Surrogate-model predictions

{"formula": "film of orthorhombic CaTiO3(100) on monoclinic Ga2Se3(010)", "xc": "estimated r2SCAN+rVV10", "separation work [J m⁻²]": 1.04}